Predictions of a model fitted to DFT for possibly hypothetical materials.

Q: What does ML-r²SCAN give for CdY2Cl8 (P4/mcc, tetragonal)?
A: The electron Frohlich coupling is 3.71.

Q: What does ML-r²SCAN give for Tm4SnC2Te (P-6m2, hexagonal)?
A: The lowest plasmon is 15.3 eV.